Predictions of a model fitted to DFT for real and hypothetical materials (not calculations).

Within ML-r²SCAN with hybrid band edges, amorphous La0.8Y0.2O1.09N0.27 on monolayer WS2 (remark: a learned potential made the glass; this method failed a lab check) is found to have an electron barrier of 2.46 eV.
amorphous MgSiO3 on GaN was studied in ML-r²SCAN with hybrid band edges (remark: a learned potential made the glass; this method failed a lab check), where its electron barrier equals 3.03 eV.
silicon covered by a-La0.8Sm0.2O1.5 was studied in ML-r²SCAN with hybrid band edges (remark: a learned potential made the glass; this method failed a lab check; 4f levels left out), where its electron barrier equals 1.73 eV.
Within ML-r²SCAN with hybrid band edges, gallium nitride covered by a-Zr0.7Nd0.3O1.85 (remark: a learned potential made the glass; this method failed a lab check; 4f levels left out) is found to have an electron barrier of 1.46 eV.
4H-SiC covered by a-Y0.8Zr0.2O1.6 was studied in ML-r²SCAN with hybrid band edges (remark: a learned potential made the glass; this method failed a lab check), where its electron barrier equals 0.07 eV.
gallium antimonide covered by a-Zn0.9Si0.1O1.1 was studied in ML-r²SCAN with hybrid band edges (remark: a learned potential made the glass; this method failed a lab check), where its electron barrier equals 0.11 eV.
Within ML-r²SCAN with hybrid band edges, silicon covered by a-Ga2Sn2O7 (remark: a learned potential made the glass; this method failed a lab check) is found to have an electron barrier of -1.18 eV.
gallium nitride covered by a-In0.5Ho0.5O1.71Ca0.19 was studied in ML-r²SCAN with hybrid band edges (remark: a learned potential made the glass; this method failed a lab check; 4f levels left out), where its electron barrier equals -0.33 eV.
amorphous Al1O1.29N0.14 on InGaP2 was studied in ML-r²SCAN with hybrid band edges (remark: a learned potential made the glass; this method failed a lab check), where its electron barrier equals 2.10 eV.
germanium covered by a-Lu2Hf2O7 was studied in ML-r²SCAN with hybrid band edges (remark: a learned potential made the glass; this method failed a lab check), where its electron barrier equals 2.84 eV.
Within ML-r²SCAN with hybrid band edges, gallium nitride covered by a-TaO1.52N0.65 (remark: a learned potential made the glass; this method failed a lab check) is found to have an electron barrier of 0.60 eV.
4H-SiC covered by a-Sc0.8Sn0.2O1.6 was studied in ML-r²SCAN with hybrid band edges (remark: a learned potential made the glass; this method failed a lab check), where its electron barrier equals 0.05 eV.